Properties predicted by machine learning.

Rb<sub>4</sub>CaCu<sub>6</sub>NiF<sub>24</sub> (space group C2) / ML-r²SCAN+rVV10 / vibrational Helmholtz free energy at 1000 K -317 meV/atom